Provenance: each value below was estimated by a machine-learned model emulating the named method, and none was calculated or measured. Some random noise has been added.

Note on the Mn_i defect at the Si(110) face beneath a layer of NiGe (remark: an idealized interface): segregation energy per dopant atom with ML-estimated r2SCAN is -2.2 eV.
In the case of substitutional Zn placed at the Er3Si5-on-Ge(001) interface (remark: an idealized interface), the best-site segregation energy from ML-estimated r2SCAN is -1.10 eV.
The ML-estimated r2SCAN functional places the segregation energy (energy change on moving the dopant from inside the semiconductor to its most stable interface site) for one Ru atom in an interstitial position in the interfacial region of NbGe2 (CrSi2 type)/Ge(110) (remark: an idealized interface) at -3.0 eV.
The ML-estimated r2SCAN result for the bulk-to-interface segregation energy of the Cr_i defect at the interface of HfGe (FeB type) on Si(111) (remark: an idealized interface) is about -3.02 eV.
The ML-estimated r2SCAN prediction for the segregation energy of Yb on Si(111) with Te on the Si sublattice at the interface (remark: an idealized interface) is -1.6 eV.
The entry for Ge substituting for Si at an interface site in the Sn/Si(110) stack (remark: an idealized interface) records the ML-estimated r2SCAN minimum segregation energy (interface minus semiconductor interior, at the most favourable site) as 0.0 eV.
The ML-estimated r2SCAN functional places the minimum segregation energy (interface minus semiconductor interior, at the most favourable site) for Sc at an interstitial site at the junction of Nb6C5 and Si(111) (remark: an idealized interface) at -2.7 eV.
The segregation energy (best interface site versus semiconductor bulk, negative values favour pile-up) obtained with ML-estimated r2SCAN for a single W interstitial at the YRh/Si(111) interface (remark: an idealized interface) is -1.1 eV.
Density functional theory with ML-estimated r2SCAN puts the segregation energy (energy change on moving the dopant from inside the semiconductor to its most stable interface site) for an interstitial Li atom at the boundary between Si(001) and a film of RhIn (relaxed from COD 1539275) (remark: an idealized interface) at -1.1 eV.
With ML-estimated r2SCAN, the segregation energy (negative when the best interface site is more stable than a site inside the semiconductor) for substitutional Be located at the Si(111)/Al boundary (remark: an idealized interface) is -1.4 eV.
The ML-estimated r2SCAN functional places the interfacial segregation energy (energy at the preferred interface site, taking the semiconductor interior as zero) for the Al_i defect at the interface of WNi4 (relaxed from COD 1523560) on Si(111) (remark: an idealized interface) at about -3.4 eV.
